Approximate values from a learned model for materials that may not exist (not calculations).

According to ML-r2SCAN+SOC, YNbO4 (space group I4_1/a) has a conduction spin splitting coefficient α of 0.0000 eV Å.
According to ML-r2SCAN+SOC, Ca3W2O9 (space group R-3m) has a conduction spin splitting coefficient α of 0.0000 eV Å.
According to ML-r2SCAN+SOC, NaYBr4 (space group P2/m) has a conduction spin splitting coefficient α of 0.0000 eV Å.
According to ML-r2SCAN+SOC, K2H2I (space group C2/c) has a conduction spin splitting coefficient α of 0.0000 eV Å.
According to ML-r2SCAN+SOC, In(SeO3)F (space group P21/m) has a conduction spin splitting coefficient α of 0.0000 eV Å.
According to ML-r2SCAN+SOC, MoO(PF6)F3 (space group P21/c) has a conduction spin splitting coefficient α of 0.0000 eV Å.
At the ML-r2SCAN+SOC level, Sc2WO2(Ga2O7) (space group C2/c) shows a conduction spin splitting coefficient α of 0.0000 eV Å.
According to ML-r2SCAN+SOC, Sr3AlBi3 (space group Cmce) has a conduction spin splitting coefficient α of 0.0000 eV Å.